Approximate values from a learned model for possibly hypothetical materials (not calculations).

At the ML-r2SCAN level, a dilute Al solute in Pd (space group Fm-3m) shows an E_sol relative to the pure solute element of -2.68 eV.
According to ML-r2SCAN, the (130) surface of CaMg2N (space group Cmcm, #63) has a work function Φ of 3.03 eV.